Surrogate-model predictions

## monoclinic HfO2, complex of W on the Hf sublattice and P substituting for Hf at nearest-neighbour separation
ML-HSE06 results
energy lowering upon pairing, P_Hf(-1) + W_Hf(0) → P_Hf–W_Hf(-1): 0.2 eV

## α-quartz GeO2 (P3121), I_O-V_Ge complex
surrogate HSE06 results
equilibrium binding energy at the host's own trapped hole's level: 6.61 eV

## zinc-blende SiC, nearest-neighbour configuration of Ag on the Si sublattice and the Al_Si substitutional defect
ML-HSE06 results
binding energy (positive if they attract) (Ag_Si(-1) + Al_Si(-1) → Ag_Si–Al_Si(-2)): -0.31 eV

## bixbyite In2O3, Cl on the O site beside substitutional As on the O sublattice
ML-HSE06 results
remark: shallow levels aren't counted
position of the +4/+2 level above the VBM: 1.29 eV

## Hf0.5Zr0.5O2 in hafnia's polar orthorhombic form, with Hf and Zr in alternate (001) planes, nearest-neighbor pair of S replacing an O atom and a Mg atom occupying a Hf site
estimated HSE06 results
binding energy (positive if they attract) (Mg_Hf(-2) + S_O(+4) → Mg_Hf–S_O(+2)): 3.09 eV

## hcp Ru, vacancy-assisted B on Ru sites (with V_Ru)
ML-estimated r2SCAN results
diffusion barrier: 1.65 eV

## CaF2, Sc_int in charge state +3, fluorite-type
ML-predicted HSE06 results
diffusion barrier: 2.46 eV

## monoclinic ZrO2, Al_Zr-C_Zr complex
surrogate HSE06 results
remark: shallow levels aren't counted
depth of the +1/0 level below the CBM: 4.32 eV